Predictions of a model fitted to DFT for real and hypothetical materials (not simulated directly):

When BaAuScSe2S in Cmcm is calculated with ML-r²SCAN, the κ$_L$ (avg., isotopically pure, 300 K, r2SCAN-BTE) is 1.42 W/mK.

When β-Al0.25In0.5Ga1.25O3/β-Al1.25In0.25Ga0.5O3 on β-Ga2O3(001) is calculated with an ML model of a dielectric-dependent hybrid + spin-orbit coupling (remark: this method failed a lab check), the conduction band offset (β-Al$_{1.25}$In$_{0.25}$Ga$_{0.5}$O$_3$ relative to β-Al$_{0.25}$In$_{0.5}$Ga$_{1.25}$O$_3$) is 0.85 eV.